Learned estimates of DFT results for materials that may not exist:

Task: estimate the ML-r²SCAN result for trigonal Hg2H3Br in #164 (at 300 K).
Answer: c-axis phonon thermal conductivity kph 0.70 W m⁻¹ K⁻¹

Q: What does ML-r2SCAN+rVV10 give for orthorhombic Na7YGa6Ge3S20 in #57 (at 300 K)?
A: The c-axis phonon thermal conductivity kph is 0.92 W m⁻¹ K⁻¹.

Q: What does ML-r²SCAN give for zircon-type PbThV2O8 in #119 (at 300 K)?
A: The c-axis phonon thermal conductivity kph is 3.24 W m⁻¹ K⁻¹.

Task: estimate the ML-r2SCAN+rVV10 result for defect chalcopyrite ZnAl2Te4 (at 300 K).
Answer: c-axis phonon thermal conductivity kph 6.8 W m⁻¹ K⁻¹

Task: estimate the ML-r²SCAN result for SrTiO3 in R3m (at 300 K).
Answer: c-axis phonon thermal conductivity kph 6.0 W m⁻¹ K⁻¹

Task: estimate the ML-r²SCAN result for orthorhombic Bi2Al2GeS8 in #36 (at 300 K).
Answer: c-axis phonon thermal conductivity kph 1.03 W m⁻¹ K⁻¹

Task: estimate the ML-r²SCAN result for Be2CuO3 in Pm (at 300 K).
Answer: c-axis phonon thermal conductivity kph 29.8 W m⁻¹ K⁻¹

Q: What does ML-r2SCAN+U give for BaErCuCoO5 in P4mm (at 300 K)?
A: The c-axis phonon thermal conductivity kph is 2.53 W m⁻¹ K⁻¹.

Task: estimate the ML-r2SCAN+rVV10 result for orthorhombic Nd4MgTePb3Se6S3 in #19 (at 300 K).
Answer: c-axis phonon thermal conductivity kph 0.69 W m⁻¹ K⁻¹

Q: What does ML-r²SCAN give for KSi9GeAs5 in P3221 (at 300 K)?
A: The c-axis phonon thermal conductivity kph is 1.01 W m⁻¹ K⁻¹.

Task: estimate the ML-r2SCAN+U+rVV10 result for MnBr2 in R-3m (at 300 K).
Answer: c-axis phonon thermal conductivity kph 0.78 W m⁻¹ K⁻¹

Q: What does ML-r²SCAN give for orthorhombic SrVO3Br in #62 (at 300 K)?
A: The c-axis phonon thermal conductivity kph is 1.11 W m⁻¹ K⁻¹.

Q: What does ML-r²SCAN give for tetragonal SrHgZn2S4 in #121 (at 300 K)?
A: The c-axis phonon thermal conductivity kph is 1.09 W m⁻¹ K⁻¹.

Q: What does ML-r2SCAN+rVV10 give for orthorhombic Cs6Li3GaSb4 in #61 (at 300 K)?
A: The c-axis phonon thermal conductivity kph is 0.40 W m⁻¹ K⁻¹.

Q: What does ML-r2SCAN+U give for rhombohedral La2Y4Mn3Cr6O21 in #166 (at 300 K)?
A: The c-axis phonon thermal conductivity kph is 4.2 W m⁻¹ K⁻¹.

Q: What does ML-r2SCAN+U give for triclinic ordered Sr1.5Ca1.5Fe2Br2O4 in #2 (at 300 K)?
A: The c-axis phonon thermal conductivity kph is 1.02 W m⁻¹ K⁻¹.

Q: What does ML-r2SCAN+rVV10 give for hexagonal KRuH3 in #194 (at 300 K)?
A: The c-axis phonon thermal conductivity kph is 18.7 W m⁻¹ K⁻¹.

Task: estimate the ML-r²SCAN result for Si9Ge2As6Ru in I41/a (at 300 K).
Answer: c-axis phonon thermal conductivity kph 22.3 W m⁻¹ K⁻¹

Q: What does ML-r2SCAN+rVV10 give for triclinic YPSe4 in #2 (at 300 K)?
A: The c-axis phonon thermal conductivity kph is 0.69 W m⁻¹ K⁻¹.

Q: What does ML-r²SCAN give for monoclinic V3In3Te2IrO18 in #7 (at 300 K)?
A: The c-axis phonon thermal conductivity kph is 2.65 W m⁻¹ K⁻¹.

Q: What does ML-r²SCAN give for orthorhombic NbBiO4 in #33 (at 300 K)?
A: The c-axis phonon thermal conductivity kph is 1.81 W m⁻¹ K⁻¹.

Q: What does ML-r2SCAN+U+rVV10 give for monoclinic Ce2Mn3Cl12F2 in #12 (at 300 K)?
A: The c-axis phonon thermal conductivity kph is 0.99 W m⁻¹ K⁻¹.

Task: estimate the ML-r²SCAN result for rhombohedral NaAl(CO3)2 in #148 (at 300 K).
Answer: c-axis phonon thermal conductivity kph 4.0 W m⁻¹ K⁻¹

Task: estimate the ML-r²SCAN result for monoclinic Ca2BeO3 in #15 (at 300 K).
Answer: c-axis phonon thermal conductivity kph 3.36 W m⁻¹ K⁻¹